Surrogate-model predictions

Task: estimate the ML-HSE06 result for As on B's site next to S on N's site in BN in F-43m (remark: shallow levels aren't counted).
Answer: (+/−) CTL above the VBM 4.49 eV